| crystal | space group | case | functional | remark | result |
|---|---|---|---|---|---|
| tetragonal Sc$_9$Nb$_3$Ni$_4$Ir$_2$ | P4/mmm | - | ML-DFT (r2SCAN) | - | elastic shear modulus 46.8 GPa |
| amorphous Fe82B13Cu5 | - | - | ML-DFT (r2SCAN) | a learned potential made the glass; the modulus is about 15% above a fully relaxed glass's | Young's modulus E 155 GPa |
| Zr3InNiPdAl3 | P-6 | - | ML-DFT (r2SCAN) | - | predicted electronic band gap 0.00 eV |
| HfTiO4 | Pca21 | (121) surface | ML-DFT (r2SCAN) | - | surface formation energy 1.35 J m⁻² |
| orthorhombic Sr$_2$In$_2$O$_5$ | Ima2 | $\mathrm{Sn_{In}}$ | ML-DD-RSH-CAM | further charges may be stable | (+/0) level relative to the valence band maximum 3.46 eV |
| C11H11N3O6S | Cc | - | ML-r2SCAN+rVV10 | - | elastic shear modulus 6.8 GPa |
| GdB2 on ZnO(000-1) | - | - | ML-DFT (r2SCAN) | - | areal energy density of the interface -4.69 J m⁻² |
| tetragonal Mg$_6$In$_{10}$Ag$_8$Sn$_3$Pd$_6$ | P4/mmm | - | ML-DFT (r2SCAN) | - | elastic shear modulus 24.8 GPa |
| tetragonal Mn$_7$ZnSn$_4$ | I4$_1$ | - | ML-DFT (r2SCAN) | - | bulk modulus 64 GPa |
| cubic GeBrF | P2$_1$3 | (110)-oriented surface | ML-DFT (r2SCAN) | - | E$_{vac}$ − E$_{VBM}$ 6.75 eV |
| amorphous Hf80Ti12Si8 oxynitride with 16% N | - | - | ML-r2SCAN+rVV10 | a learned potential made the glass | formation energy per atom (E$_{form}$) -3.29 eV atom⁻¹ |
| Rb3Cu3As2 | R-3m | (0001) surface, from the bulk band edges | ML-hybrid DFT (HSE06) | - | E$_{vac}$ − E$_{VBM}$ 2.43 eV |